Values estimated by a neural network for materials that may not exist

At the ML-r2SCAN+U level, the (100) face of monoclinic Ba3 Co1 O6 Ru1 (C2/c) (from the bulk band edges) shows an electron affinity of 1.63 eV.

According to ML-r²SCAN, the (2-1-11) face of trigonal strontium metaantimonate (P-31m) (from the bulk band edges) has an electron affinity of 4.09 eV.

According to ML-HSE, the (010) face of orthorhombic tin niobate (Pbcn) (from the bulk band edges) has an electron affinity of 3.64 eV.

According to ML-HSE, the (010) face of triclinic F2 Fe2 O7 S2 (P-1) (from the bulk band edges) has an electron affinity of 2.64 eV.

At the ML-r2SCAN+U level, the (11-20) face of hexagonal O8 W3 Zn2 (P6_3mc) (from the bulk band edges) shows an electron affinity of 3.45 eV.

At the ML-HSE level, the (001) face of β-Ca3Al2N4 (from the bulk band edges) shows an electron affinity of 0.27 eV.

At the ML-HSE level, the (100) face of orthorhombic Ba2 Ge1 (Pnma) (from the bulk band edges) shows an electron affinity of 1.52 eV.

At the ML-HSE level, the (110) face of monoclinic Ga2 S5 Zn2 (C2) (from the bulk band edges) shows an electron affinity of 3.71 eV.

At the ML-r2SCAN+rVV10 level, the (101) face of tetragonal O10 Sn2 Ti3 (P-42_1m) (from the bulk band edges) shows an electron affinity of 5.07 eV.

At the ML-HSE level, the (101) face of tetragonal Cd2 Ge1 P4 Si1 (I-4) (from the bulk band edges) shows an electron affinity of 3.27 eV.

According to ML-r²SCAN, the (1-10) face of triclinic As8 Ga12 P4 S3 Zn3 (P-1) (from the bulk band edges) has an electron affinity of 3.86 eV.

At the ML-r²SCAN level, the (100) face of orthorhombic Cu1 Ga2 H1 O4 (Pmn2_1) (from the bulk band edges) shows an electron affinity of 3.98 eV.